The ML-estimated electronic dielectric constant exhibited by Dy2Ti2Se7 is 20.3.
The ML-estimated highest phonon frequency exhibited by YFe0.95Ni0.05O3 is 642 cm⁻¹.
The ML-estimated Young's modulus exhibited by Al1 Gd1 Hf1 Sb1 is 130 GPa.
The ML-estimated bandgap exhibited by Pb0.95Sn0.05Cl2 is 5.12 electron-volts.
The ML-estimated total thermal conductivity exhibited by TaTe<sub>0.21</sub>Ag<sub>3</sub>S<sub>3.79</sub> is 0.93 W/(m K).
The ML-estimated static relative permittivity exhibited by As2 Ge2 O1 is 12.3.
The ML-estimated volume per atom exhibited by Ca3P3ClO10 is 14.54 Å³ per atom.
The ML-estimated elastic stiffness constant C12 exhibited by Cd2 Cr2 S1 Se4 is 43.0 GPa.
The ML-estimated volume per atom exhibited by Eu1 P1 Se4 Tl1 is 28.2 Å³ per atom.
The ML-estimated static relative permittivity exhibited by In1 Se3 Sm1 is 19.1.
The ML-estimated highest phonon frequency exhibited by Ba1 La2 O6 Ti1 is 739 cm⁻¹.
The ML-estimated phonon thermal conductivity exhibited by ZnCd4Sn3Sb6 is 0.9 W m⁻¹ K⁻¹.